Crystal & Functional & Remark & Result \\
\hline
amorphous silicon-arsenic-sulfur (24 at.% Si, 31 at.% As and 45 at.% S) & an ML model of a learned potential & - & density 2.45 g cm⁻³ \\
platinum (100)/bismuth oxyselenide (101) & ML-r²SCAN+rVV10 with HSE06 band edges & this method failed a lab check & n-type Schottky barrier height -0.18 eV \\